Calculated results with some random noise added

| Formula | Symmetry | System | Theory | Remark | Result |
|---|---|---|---|---|---|
| diamond cubic Si | Fd-3m | C on Si's site next to Te on Si's site | approximate HSE06 | - | donor level (1+/0) below E_c 0.32 eV |
| alpha-quartz silicon(IV) oxide | P3_221, trigonal | complex of B incorporated on the Si sublattice and N incorporated on the O sublattice | approximate HSE06 | - | donor level (1+/0) below E_c 4.77 eV |
| baddeleyite-type hafnium(IV) oxide | - | complex of Al incorporated on the Hf sublattice and a missing O atom | approximate HSE06 | - | double acceptor level (1−/2−) below E_c 0.07 eV |
| ordered Hf0.5Zr0.5O2 | Pc, monoclinic | complex of Mg incorporated on the Hf sublattice and Y incorporated on the Zr sublattice, an ordered alloy | approximate HSE06 | the host may rearrange around Mg_Hf–Y_Zr(0) | acceptor level (0/1−) below E_c 4.12 eV |
| cubic aluminium arsenide | - | complex of Te incorporated on the As sublattice and a missing Al atom | approximate HSE06 | - | acceptor level (0/1−) below E_c 1.79 eV |
| hexagonal lanthanum sesquioxide | P-3m1, trigonal | complex of F incorporated on the O sublattice and Si incorporated on the La sublattice | approximate HSE06 | - | transition level (2+/0) below E_c 1 eV |
| wurtzite aluminium nitride | - | complex of Be incorporated on the Al sublattice and Ti incorporated on the Al sublattice | approximate HSE06 | - | double acceptor level (1−/2−) below E_c -0.42 eV |
| cubic diamond (carbon) | - | complex of a substitutional Ge dopant and the H interstitial | approximate HSE06 | Ge_C–H_i(0) is lower with its parts further apart | donor level (1+/0) below E_c 3.31 eV |
| monoclinic zirconium(IV) oxide | P2_1/c, monoclinic | Al incorporated on the Zr sublattice | approximate HSE06 | the host may rearrange around Al_Zr(+1) | donor level (1+/0) below E_c 5.04 eV |
| 4H-SiC | P63mc | vanadium (V, which isn't a vacancy) on Si's site next to a vacancy of C | approximate HSE06 | - | donor level (1+/0) below E_c 1.17 eV |
| zinc-blende gallium monoarsenide | - | complex of Mg incorporated on the Ga sublattice and a missing As atom | approximate HSE06 | - | acceptor level (0/1−) below E_c 0.34 eV |
| zinc-blende gallium(III) antimonide | - | missing Ga atom | approximate HSE06 | - | triple acceptor level (2−/3−) below E_c 0.63 eV |